# A fitted model's guesses (not calculations)

With ML-r2SCAN, we obtain for LaGd₃O₄Cl₄ in Amm2 a Fröhlich α (electrons) of 8.2.

Calculations on Ca₆Mg₃Sb₂N₄ in C2 with ML-r2SCAN+rVV10 and r2SCAN yield a Fröhlich α (electrons) of 1.02.

With ML-r2SCAN+rVV10 and r2SCAN, we obtain for InGaS₅ in C2/m a Fröhlich α (electrons) of 1.44.

Calculations on Mg2ZnCdSe4 in I-42d with ML-r2SCAN yield a Fröhlich α (electrons) of 0.60.

With ML-r2SCAN, we obtain for RbLiN₂H₄S₂O₆ in P-1 a Fröhlich α (electrons) of 3.68.

With ML-r2SCAN+rVV10 and r2SCAN, we obtain for Rb₂HgPdCl₆ in I4/mmm a Fröhlich α (electrons) of 3.22.

Calculations on Sc₅In₆B₄Sb₅O₃₅ in Imma with ML-r2SCAN yield a Fröhlich α (electrons) of 1.71.

Calculations on CaLa₄Al₄SnO₁₅ in Cmmm with ML-r2SCAN yield a Fröhlich α (electrons) of 2.74.

Calculations on NaSi in P21/c with ML-r2SCAN yield a Fröhlich α (electrons) of 1.06.

With ML-r2SCAN, we obtain for Ba₂V₂Te₂S₁₁ in P2₁/m a Fröhlich α (electrons) of 3.7.

With ML-r2SCAN+rVV10 and r2SCAN, we obtain for Ga2GeTe in I-42d a Fröhlich α (electrons) of 0.056.

With ML-r2SCAN+rVV10 and r2SCAN, we obtain for BaCaHgSb₂ in Cmc2₁ a Fröhlich α (electrons) of 0.51.

With ML-r2SCAN, we obtain for Al₂TaV₃O₁₃ in C2/m a Fröhlich α (electrons) of 4.0.

With ML-r2SCAN+rVV10 and r2SCAN, we obtain for LiCaGa₃Te₂S₄ in Imm2 a Fröhlich α (electrons) of 0.97.

With ML-r2SCAN+rVV10 and r2SCAN, we obtain for BeSnAsP in I2₁2₁2₁ a Fröhlich α (electrons) of 0.170.

With ML-r2SCAN+rVV10 and r2SCAN, we obtain for RbIn₃Ga₂S₈ in R-3m a Fröhlich α (electrons) of 0.96.

With ML-r2SCAN, we obtain for Ca₂CrN₃ in P-1 a Fröhlich α (electrons) of 1.94.

With ML-r2SCAN+rVV10 and r2SCAN, we obtain for C₁₂H₉BrN₂ in P-1 a Fröhlich α (electrons) of 2.51.

With ML-r2SCAN, we obtain for ScF₃ in Cmcm a Fröhlich α (electrons) of 8.3.

Calculations on Ca(BF₄)₂ in I-4m2 with ML-r2SCAN yield a Fröhlich α (electrons) of 4.3.

With ML-r2SCAN, we obtain for Na₃WO₃F₃ in R3 a Fröhlich α (electrons) of 7.3.

With ML-r2SCAN, we obtain for Ca₄In₆O₁₃ in I-43m a Fröhlich α (electrons) of 1.70.

Calculations on HfTaV₃O₁₂ in P4/n with ML-r2SCAN yield a Fröhlich α (electrons) of 2.89.

With ML-r2SCAN, we obtain for Y2AsN3 in C2/c a Fröhlich α (electrons) of 1.07.